Values estimated by a neural network for known or invented materials

## KTi3V3Ag2O15 (P1)
ML-DFT-r2SCAN results
electronic permittivity: 4.80

## AgZn2GaSe4 (I-4)
ML-r²SCANh results
electronic permittivity: 6.59

## VPaO5 (No. 62)
ML-DFT-r2SCAN results
electronic permittivity: 3.96

## ZnCd2Sb3Ru3O18 (No. 62)
ML-HSE06, on the structure from r²SCAN+U+rVV10 results
electronic permittivity: 6.21